Machine-learning estimates, not calculations

P6/mmm VB₂(101̄1)/Fm3̄m LiBr(100) by ML-r2SCAN+rVV10 (remark: this method failed a lab check: work of separation) → work of separation 0.47 J/m²
Ccce AuSn₄(001)/Fm3̄m NaH(100) by ML-r2SCAN+rVV10 (remark: this method failed a lab check: work of separation) → work of separation 0.45 J/m²